Estimates for ideal, clean interfaces

hexagonal LaZn$_{5}$ (11$\bar{2}$1)/fcc Ni (100) junction; surrogate r²SCAN+rVV10; ideal work of separation 3.6 J/m2
L12 NbIr$_{3}$ (110)/fcc Au (111) junction; surrogate r²SCAN+rVV10; ideal work of separation 3.3 J/m2